Approximate values from a learned model for materials that may not exist (not first-principles results)

crystal; space group; system; functional; remark; result
BaF2 (111)/tetragonal GeO2 (101) heterostructure; -; -; ML-r2SCAN+rVV10 with HSE06 band edges; -; valence band offset ΔEv (positive if lower in GeO2) -2.2 eV
Mg2O6TaY; No. 146; -; ML-r²SCAN; -; me* 4 m0
YB2 (10-10) on Cd2GeAs4 (100); -; -; ML-r2SCAN+rVV10 with HSE06 band edges; this method failed a lab check; n-type Schottky barrier 0.5 eV
IrO6Y3; No. 148; point defect Mg_{Y}; ML-HSE06; further charges may be stable; (0/-1) acceptor level above the valence band 0.6 eV
amorphous indium barium germanium oxide (In0.55Ba0.38Ge0.07O1.345); -; -; ML-r2SCAN+rVV10; a learned potential made the glass; material density 6.0 g/cm³
AgK7O24Ta8; No. 221; -; ML-HSE06; -; estimated band-gap energy 3.2 eV
Cd2NaTe4Tl; No. 121; -; ML-r²SCAN; -; static dielectric constant 12
In0.4375Ga0.5625As0.9375Sb0.0625/GaP on GaAs(001); -; -; ML-HSE06 + SOC; this method failed a lab check; conduction band offset ΔEc (positive if lower in In0.4375Ga0.5625As0.9375Sb0.0625) 0.4 eV
InLiSSe; No. 9; point defect V_{Se}, in the growth regime where the defect forms most readily; ML-r2SCAN+rVV10 with HSE06 band edges; further charges may be stable; formation energy with the Fermi level at midgap 1.4 eV
Cu3Te2O6Br2 homobilayer; -; -; ML-r2SCAN+rVV10; this method failed a lab check; ideal work of separation 0.27 J m-2
CuMg4Ni; No. 180; (0001) facet; ML-r²SCAN; -; electron work function 3.7 eV
FSSc; No. 14; -; ML-r²SCAN; -; ε∞ (r2SCAN) 5.1
Bi2Ge2O7; No. 227; point defect C_{Bi}; ML-HSE06; further charges may be stable; (0/-1) acceptor level above the valence band 2.5 eV
Tc3Au gate electrode on a-ZrO2; -; -; ML-r²SCAN; "a learned potential made the glass; this method failed a lab check"; eWF 4.4 eV
a-GeSrON (23.2 at.% Ge, 18.2 at.% Sr, 46.9 at.% O and 11.7 at.% N); -; -; ML-r2SCAN+rVV10; a learned potential made the glass; elastic modulus 67 GPa
a-Sb-As-Se-Ge-Te (24 at.% As, 18 at.% Se, 12 at.% Ge and 9 at.% Te, balance Sb); -; -; an ML model of a learned potential; -; mass density ρm 5.4 g/cm³